Learned estimates of DFT results for possibly hypothetical materials.

| Formula | Space group | Case | Method | Result |
|---|---|---|---|---|
| FePt2TaO8 | Immm | (103) face | ML-r2SCAN+U | ionization energy 6.47 eV |
| Y2N2Te | C2/c | - | ML-r2SCAN+rVV10 | mean lattice thermal conductivity with one isotope of each element at 300 K by the Boltzmann equation in r2SCAN 4.4 W/(m K) |